Surrogate-model predictions

- β-trisilicon tetranitride, complex of a hafnium-for-silicon substitution and an iron-for-silicon substitution: ML-predicted DFT-HSE06 (remark: shallow levels aren't counted) transition level ε(0/-) measured from the VBM 1.26 eV
- alpha-quartz SiO2 (P3221), F on O's site next to interstitial Be: ML-DFT-HSE06 binding energy for n-type limit, EF = Ec (energy released on pairing) 0.7 eV
- quartz-type germanium oxide, complex of a cadmium-for-germanium substitution and a barium-for-germanium substitution: ML-estimated DFT-HSE06 (remark: shallow levels aren't counted) transition level ε(0/-) measured down from the CBM 2.75 eV
- titanium disilicide (TiSi2) (Fddd), vacancy-assisted diffusion of substitutional arsenic on titanium sites, C54: estimated DFT-r2SCAN migration barrier 3.77 eV
- yttrium trifluoride (YF3) (Pnma), interstitial scandium diffusion, orthorhombic, singly positive: ML-DFT-r2SCAN migration barrier 1.5 eV
- zinc-blende SiGe (F-43m), O on Si's site next to Sn on Si's site, an ordered alloy: ML-predicted DFT-HSE06 binding energy for neutral pair from neutral constituents (energy released on pairing) 0.42 eV
- beryllia (BeO) (P63mc), vacancy-assisted diffusion of substitutional tungsten on beryllium sites, wurtzite, doubly positive: ML-DFT-HSE06 migration barrier 3.02 eV
- aluminium nitride (AlN) (P63mc), interstitial arsenic diffusion, wurtzite, singly positive: ML-DFT-r2SCAN migration barrier 1.13 eV
- rutile stannic oxide (P42/mnm), complex of a sodium-for-tin substitution and an iron-for-tin substitution: ML-DFT-HSE06 binding energy for n-type limit, EF = Ec (energy released on pairing) 0.28 eV
- beta-gallia (C2/m), complex of interstitial lithium and a gallium-site vacancy: estimated DFT-HSE06 binding energy for neutral pair from neutral constituents (energy released on pairing) 4.49 eV
- cubic scandium(III) oxide, complex of interstitial copper and a fluorine-for-oxygen substitution: estimated DFT-HSE06 (remark: shallow levels aren't counted) transition level ε(0/2-) measured down from the CBM 0.39 eV
- CaF2 (Fm-3m), Br migration by the vacancy mechanism, fluorite-type, on F's site, paired with a vacancy of F, charge +3: ML-estimated DFT-r2SCAN migration barrier 2.24 eV
- monoclinic HfO2 (P21/c), Al on Hf's site next to interstitial N: estimated DFT-HSE06 (remark: shallow levels aren't counted) transition level ε(+/0) measured from the VBM 2.59 eV
- periclase (magnesia), complex of a hafnium-for-magnesium substitution and a germanium-for-magnesium substitution: estimated DFT-HSE06 binding energy for p-type limit, EF = Ev (energy released on pairing) -1.56 eV
- Si2N2O (Cmc21), vacancy of N next to interstitial H: estimated DFT-HSE06 (remark: shallow levels aren't counted) transition level ε(2+/0) measured from the VBM 1.72 eV
- monoclinic zirconium oxide, complex of interstitial cobalt and a silicon-for-zirconium substitution: ML-estimated DFT-HSE06 binding energy for Si_Zr^{•} + Co_i^{•••} -> (Si_Zr-Co_i)^{••••} (energy released on pairing) 0.52 eV
- zinc-blende GaSb (F-43m), interstitial Li next to interstitial vanadium (V, which isn't a vacancy): surrogate DFT-HSE06 binding energy for Li_i^{•} + vanadium_i^{×} + e⁻ -> (Li_i-vanadium_i)^{×} (energy released on pairing) 0.3 eV
- zinc-blende ZnSe (F-43m), Ca on Zn's site next to Sc on Zn's site: ML-estimated DFT-HSE06 binding energy for p-type limit, EF = Ev (energy released on pairing) 0.06 eV
- molybdenum(IV) sulfide (MoS2) (P63/mmc), interstitial vanadium diffusion, bulk 2H, triply positive: ML-DFT-r2SCAN migration barrier 1.28 eV
- zinc(II) oxide (ZnO) (P63mc), interstitial helium diffusion, wurtzite, doubly positive: estimated DFT-r2SCAN migration barrier 1.1 eV
- 3C-carborundum, complex of interstitial nitrogen and interstitial iron: ML-DFT-HSE06 binding energy for Fe_i^{•} + N_i^{•} -> (Fe_i-N_i)^{••} (energy released on pairing) 1.21 eV
- hafnon (hafnium orthosilicate), complex of a zirconium-for-hafnium substitution and a tantalum-for-hafnium substitution: ML-predicted DFT-HSE06 binding energy for Ta_Hf′ + Zr_Hf′ -> (Ta_Hf-Zr_Hf)′′ (energy released on pairing) 0.05 eV
- alpha-gallium(III) nitride, complex of interstitial hydrogen and a niobium-for-gallium substitution: ML-estimated DFT-HSE06 (remark: shallow levels aren't counted) transition level ε(+/0) measured from the VBM 2.57 eV
- Ni (Fm-3m), I migration by the vacancy mechanism, fcc, on Ni's site, paired with a vacancy of Ni: ML-estimated DFT-r2SCAN migration barrier 1.38 eV